Estimated by a model fitted to DFT

We ran estimated HSE06 hybrid DFT on Si on Ge's site next to interstitial Li in alpha-quartz GeO2 [P3121] and found that its association energy for Fermi level at the host's own trapped hole's level (positive = bound) is -0.06 eV.